Task: estimate the ML-r2SCAN+rVV10 result for KCsCl2F2 (Cmcm).
Answer: hole eff. mass 4 m0

Q: What does ML-DFT (r2SCAN) give for Ta12ScGd3O36 (Cm)?
A: The hole eff. mass is 5 m0.

Task: estimate the ML model of a calculation of effective masses (r2SCAN on HSE06's structure, without spin-orbit coupling) result for PbGeSiO6 (P4_2nm).
Answer: avg. mh* 1.5 m0

Task: estimate the ML-DFT (r2SCAN) result for NiZn5O6 (C2/m).
Answer: hole eff. mass 1.6 m0

Task: estimate the ML-r2SCAN+U result for MgW2O10P2 (P-1).
Answer: hole eff. mass 1.5 m0

Q: What does ML-r2SCAN+rVV10 give for CuO2C2N2 (P-1)?
A: The hole eff. mass is 7 m0.

Task: estimate the ML-r2SCAN+rVV10 result for Tl2Sr3Cl8 (C2/m).
Answer: hole eff. mass 4 m0

Task: estimate the ML-DFT (r2SCAN) result for OsLiH5 (Cmcm).
Answer: hole eff. mass 0.8 m0

Q: What does ML-DFT (r2SCAN) give for Zr2CN4 (P-3m1)?
A: The hole eff. mass is 1.2 m0.

Task: estimate the ML-r2SCAN+rVV10 result for C14H13BrAu2PdS (P-1).
Answer: hole eff. mass 5 m0

Q: What does ML-r2SCAN+rVV10 give for Pd2Sn2LaK4CsCl16 (P-1)?
A: The hole eff. mass is 7 m0.

Q: What does ML-DFT (r2SCAN) give for Bi6LaSbS12 (P2_1/m)?
A: The hole eff. mass is 1.5 m0.